Estimates, from a fitted model

Columns: ML-estimated dielectric constant; ML-estimated volume per atom V₀ [Å³]; ML-estimated fusion temperature [K]
Pr4Zn3Sn2Mg6O19: 15.6 11.90 1822
Sr2In2S5: 11.9 25.4 1382
Ca3CdSb2O9: 14.8 12.59 1933
CaGd2MnO6 (space group P21/c, #14): 19.9 12.23 2111
EuP3C3NO13F: 6.1 14.04 869
Ba1.92Nd0.04Ce0.04Mg0.6Co0.4Ge2O7 (space group P-421m, #113): 9.6 15.82 1683
LaNdO3: 28.7 16.03 2478
Pr2MgGeO6 (space group P21/c, #14): 19.2 11.71 1983